Machine-learning estimates, not calculations

formula; functional; remark; result
body-centered cubic W(110)/hexagonal AlB2(10-12) stack; ML-predicted r²SCAN+rVV10; -; work of interfacial separation 4.09 J/m^2
3C-Ag(110)/tetragonal Sr4As2O(001) stack; ML-predicted r²SCAN+rVV10; this method failed a lab check: work of separation; work of interfacial separation 1.06 J/m^2
CaF2-type NiSi2(110)/MgCu2-type ZrW2(111) stack; ML-predicted r²SCAN+rVV10; -; work of interfacial separation 4.46 J/m^2
I4/mmm Bi2O2Se(103) on P4/nmm CaHI(001); ML-predicted r²SCAN+rVV10; -; work of interfacial separation 0.3 J/m^2
tetragonal TaP(001)/cubic Ti2C(111) stack; ML-predicted r²SCAN+rVV10; -; work of interfacial separation 4.87 J/m^2
cubic Pd3Sn(110)/cubic MgPd(111) stack; ML-predicted r²SCAN+rVV10; -; work of interfacial separation 3.23 J/m^2
rhombohedral NaErS2(0001)/trigonal TiS2(0001) stack; ML-predicted r²SCAN+rVV10; -; work of interfacial separation 0.39 J/m^2
pyrite CoS2(100)/tetragonal MnAl(001) stack; ML-predicted r²SCAN+rVV10; -; work of interfacial separation 3.2 J/m^2
body-centered cubic Nb(110)/hexagonal WS2(0001) stack; ML-predicted r²SCAN+rVV10; this method failed a lab check: work of separation; work of interfacial separation 1.46 J/m^2
Fm-3m ZrB12(100) on P4/nmm WO3(001); ML-predicted r²SCAN+rVV10; this method failed a lab check: work of separation; work of interfacial separation 1.55 J/m^2
P-6m2 LiPd(10-11) on Fddd TiSi2(010); ML-predicted r²SCAN+rVV10; -; work of interfacial separation 2.65 J/m^2
fluorite-structured PbF2(110)/V(110) interface; ML-predicted r²SCAN+rVV10; this method failed a lab check: a work of adhesion's change between two substrates; work of separation (WoS) 1.83 J/m^2